Machine-learning estimates, not calculations

diamond cubic silicon in Fd-3m, interstitial N atom next to an interstitial Fe atom (N<sub>i</sub>–Fe<sub>i</sub>)
functional: surrogate HSE06
remark: shallow levels aren't counted
donor level (+/0) above E<sub>v</sub>: 0.55 eV

cubic scandia in Ia-3, interstitial C atom next to Mg substituting for Sc (C<sub>i</sub>–Mg<sub>Sc</sub>)
functional: surrogate HSE06
binding energy of the complex for Mg<sub>Sc</sub>′ + C<sub>i</sub><sup>•</sup> -> (Mg<sub>Sc</sub>–C<sub>i</sub>)<sup>×</sup> (energy cost of separating the pair): 0.79 eV

B4 zinc oxide, interstitial Co atom next to Cl substituting for O (Co<sub>i</sub>–Cl<sub>O</sub>)
functional: ML-HSE06
remark: shallow levels aren't counted
triple donor level (3+/2+) above E<sub>v</sub>: 0.7 eV

β-gallium(III) oxide in C2/m, V<sub>O</sub>-mediated P<sub>O</sub> diffusion, q = +1
functional: ML-predicted r2SCAN
migration barrier: 2.5 eV

3C-silicon carbide in F-43m, diffusion of interstitial Ta, q = +5
functional: ML-r2SCAN
migration barrier: 3.3 eV

m-zirconium dioxide, interstitial vanadium atom next to a vacancy on the Zr sublattice
functional: surrogate HSE06
remark: shallow levels aren't counted
triple donor level (3+/2+) above E<sub>v</sub>: 0.67 eV

α-gallium nitride, interstitial Be atom next to S substituting for N (Be<sub>i</sub>–S<sub>N</sub>)
functional: ML-predicted HSE06
binding energy of the complex for S<sub>N</sub><sup>•</sup> + Be<sub>i</sub><sup>••</sup> -> (S<sub>N</sub>–Be<sub>i</sub>)<sup>•••</sup> (energy cost of separating the pair): -1.13 eV

zinc-blende gallium arsenide in F-43m, Sc substituting for Ga next to Hf substituting for Ga (Sc<sub>Ga</sub>–Hf<sub>Ga</sub>)
functional: ML-estimated HSE06
binding energy of the complex for n-type limit, E<sub>F</sub> = E<sub>c</sub> (energy cost of separating the pair): 0.04 eV

sinoite (disilicon dinitride oxide), interstitial vanadium atom next to a vacancy on the Si sublattice
functional: ML-HSE06
binding energy of the complex for V<sub>Si</sub>′′′ + vanadium<sub>i</sub><sup>×</sup> -> (V<sub>Si</sub>–vanadium<sub>i</sub>)′′′ (energy cost of separating the pair): 4.65 eV

zirconium silicate (ZrSiO<sub>4</sub>) in I4<sub>1</sub>/amd, interstitial K atom next to Hf substituting for Zr (K<sub>i</sub>–Hf<sub>Zr</sub>)
functional: estimated HSE06
remark: shallow levels aren't counted
double acceptor level (-/2-) above E<sub>v</sub>: 6.41 eV

HZO (HfZrO<sub>4</sub>) in Pc, interstitial C atom next to In substituting for Zr (C<sub>i</sub>–In<sub>Zr</sub>), ordered alloy
functional: estimated HSE06
remark: shallow levels aren't counted
transition level (3+/0) above E<sub>v</sub>: 3.26 eV

fluorite cerium dioxide, Sc substituting for Ce next to As substituting for O (Sc<sub>Ce</sub>–As<sub>O</sub>)
functional: ML-HSE06
binding energy of the complex for As<sub>O</sub><sup>•••••••</sup> + Sc<sub>Ce</sub>′ -> (As<sub>O</sub>–Sc<sub>Ce</sub>)<sup>••••••</sup> (energy cost of separating the pair): 2.21 eV

rhombohedral LAO in R-3c, diffusion of interstitial Se, q = 0
functional: surrogate r2SCAN
migration barrier: 1.19 eV

hexagonal La2O3 in P-3m1, C on La's site next to W on La's site
functional: surrogate HSE06
remark: shallow levels aren't counted
transition level (0/2-) below E<sub>c</sub>: 1.47 eV

ferroelectric orthorhombic hafnia, interstitial C atom next to Lu substituting for Hf (C<sub>i</sub>–Lu<sub>Hf</sub>)
functional: ML-HSE06
binding energy of the complex for Lu<sub>Hf</sub>′ + C<sub>i</sub><sup>•</sup> -> (Lu<sub>Hf</sub>–C<sub>i</sub>)<sup>×</sup> (energy cost of separating the pair): 0.43 eV

zinc-blende indium phosphide in F-43m, vacancy on the In sublattice next to O substituting for P (V<sub>In</sub>–O<sub>P</sub>)
functional: ML-HSE06
binding energy of the complex for O<sub>P</sub><sup>•</sup> + V<sub>In</sub>′′ -> (O<sub>P</sub>–V<sub>In</sub>)′ (energy cost of separating the pair): 1.75 eV

cubic Y2O3 in Ia-3, B on Y's site next to La on Y's site
functional: ML-predicted HSE06
remark: shallow levels aren't counted
donor level (+/0) above E<sub>v</sub>: 1.01 eV

zinc-blende gallium antimonide in F-43m, W substituting for Ga next to Al substituting for Ga (W<sub>Ga</sub>–Al<sub>Ga</sub>)
functional: ML-predicted HSE06
binding energy of the complex for neutral defects (energy cost of separating the pair): 0.06 eV

wurtzite beryllium oxide in P6<sub>3</sub>mc, diffusion of interstitial Y, q = +3
functional: ML-estimated r2SCAN
migration barrier: 2.03 eV

rutile (titanium dioxide), vacancy on the O sublattice next to Sb substituting for Ti (V<sub>O</sub>–Sb<sub>Ti</sub>)
functional: ML-HSE06
binding energy of the complex for Fermi level at the host's own trapped hole's level (energy cost of separating the pair): 0.02 eV

bixbyite indium(III) oxide in Ia-3, interstitial Co atom next to P substituting for In (Co<sub>i</sub>–P<sub>In</sub>)
functional: ML-HSE06
binding energy of the complex for P<sub>In</sub><sup>×</sup> + Co<sub>i</sub><sup>•</sup> -> (P<sub>In</sub>–Co<sub>i</sub>)<sup>•</sup> (energy cost of separating the pair): 1.05 eV

c-boron nitride, vacancy on the B sublattice next to Cd substituting for B (V<sub>B</sub>–Cd<sub>B</sub>)
functional: surrogate HSE06
binding energy of the complex for Cd<sub>B</sub><sup>•</sup> + V<sub>B</sub><sup>×</sup> -> (Cd<sub>B</sub>–V<sub>B</sub>)<sup>•</sup> (energy cost of separating the pair): 3.01 eV

zinc-blende GaP in F-43m, Li on Ga's site next to Mg on Ga's site
functional: ML-predicted HSE06
binding energy of the complex for Li<sub>Ga</sub>′ + Mg<sub>Ga</sub>′ -> (Li<sub>Ga</sub>–Mg<sub>Ga</sub>)′′ (energy cost of separating the pair): -0.15 eV

zinc-blende SiGe in F-43m, B on Ge's site next to interstitial Cr, an ordered alloy
functional: estimated HSE06
binding energy of the complex for B<sub>Ge</sub>′ + Cr<sub>i</sub><sup>•</sup> -> (B<sub>Ge</sub>–Cr<sub>i</sub>)<sup>×</sup> (energy cost of separating the pair): 0.51 eV

θ-aluminum oxide in C2/m, Sr substituting for Al next to As substituting for O (Sr<sub>Al</sub>–As<sub>O</sub>)
functional: ML-predicted HSE06
binding energy of the complex for As<sub>O</sub><sup>•••</sup> + Sr<sub>Al</sub><sup>•</sup> -> (As<sub>O</sub>–Sr<sub>Al</sub>)<sup>••••</sup> (energy cost of separating the pair): 3.16 eV

α-quartz SiO2 in P3221, Sn on Si's site next to interstitial Be
functional: surrogate HSE06
remark: shallow levels aren't counted
donor level (+/0) below E<sub>c</sub>: 3.11 eV

fcc aluminum in Fm-3m, V<sub>Al</sub>-mediated F<sub>Al</sub> diffusion
functional: ML-predicted r2SCAN
migration barrier: 0.76 eV

rock-salt magnesium oxide in Fm-3m, V<sub>Mg</sub>-mediated Ni<sub>Mg</sub> diffusion, q = 0
functional: ML-r2SCAN
migration barrier: 2.57 eV

ZnTe in F-43m, S on Te's site next to W on Zn's site
functional: surrogate HSE06
remark: shallow levels aren't counted
donor level (+/0) above E<sub>v</sub>: 0.85 eV

IGZO (InGaZnO<sub>4</sub>) in P2/m, Mg substituting for Ga next to Ag substituting for Ga (Mg<sub>Ga</sub>–Ag<sub>Ga</sub>), ordered alloy
functional: ML-HSE06
remark: shallow levels aren't counted
triple acceptor level (2-/3-) above E<sub>v</sub>: 1.98 eV

diamond-cubic germanium in Fd-3m, interstitial O atom next to an interstitial Na atom (O<sub>i</sub>–Na<sub>i</sub>)
functional: ML-HSE06
binding energy of the complex for neutral defects (energy cost of separating the pair): 0.37 eV

sphalerite (ZnS), B on Zn's site next to a vacancy of Zn
functional: surrogate HSE06
remark: shallow levels aren't counted
transition level (+/-) above E<sub>v</sub>: 0.62 eV